Compound & Space group & System & Functional & Remark & Result \\
\hline
HfRhPdIn & F-43m & - & ML-r2SCAN & - & predicted bandgap 0.0 eV \\
junction between potassium tantalate and Y0.5Bi0.5ScO3, (001) orientation, at the in-plane lattice constant of Na0.5Ag0.5SbO3 & - & - & an ML model of a dielectric-dependent hybrid + spin-orbit coupling & this method failed a lab check & valence band offset Ev(first layer) − Ev(second layer) -1.2 eV \\
K2PbO2 & P-1 & - & ML-r2SCAN & - & optical dielectric constant 3.5 \\
P-6m2 NbN(10-11) on Pm-3m BaSnO3(100) & - & - & ML-r²SCAN+rVV10 & this method failed a lab check & interface separation energy 3.7 J/m² \\
Ag2Mn(NbO4)2(011) slab & P-1 & - & ML-r²SCAN+U & - & ionization potential (IP) 6.3 eV \\
BaYCr2Ru8 & P21 & - & ML-r²SCAN+U & - & bulk modulus K 137 GPa \\
iridium trifluoride (10-14) on top of cuprous oxide (110) & - & - & ML-r²SCAN+rVV10 & this method failed a lab check & interface separation energy 2.3 J/m² \\
Ba3(BO3)P & Pna21 & - & ML-r2SCAN & - & bulk modulus K 48 GPa \\
Zr3Zn on amorphous HfO2 with 4.5 O/nm² between them & - & - & ML-r2SCAN & a learned potential made the glass & unrelaxed W_sep 3.6 J/m² \\
non-crystalline Te-Al-La (16 at.% Al and 14 at.% La, balance Te) & - & - & ML-r2SCAN & a learned potential made the glass & static relative permittivity 21 \\
monolayer Bi2Se3 on Ca2N & - & - & ML-r²SCAN+rVV10 with HSE06 band edges & this method failed a lab check & electron injection barrier -0.7 eV \\
Hf2MnPt(331) slab & Fm-3m & - & ML-r2SCAN & - & WF 3.9 eV \\
Gd3AlCd4S10 & P-1 & - & ML-r²SCAN+rVV10 & - & average LTC at 300 K excluding isotope scattering, from r2SCAN Boltzmann transport calculations 1.0 W/m-K \\
ZrNbW14 & Cmmm & (111) surface & ML-r2SCAN & - & WF 4.4 eV \\
film of neodymium oxychloride (001) on sodium selenide (111), fit 3 & - & - & ML-r²SCAN+rVV10 with HSE06 band edges & 4f levels left out & valence band offset Ev(film) − Ev(substrate) -3.4 eV \\
Zn8NiHg3O12 & P21/c & Li(Hg) & ML-DD-RSH-CAM & further charges may be stable & (0/-1) thermodynamic transition level above the valence band edge 1.2 eV \\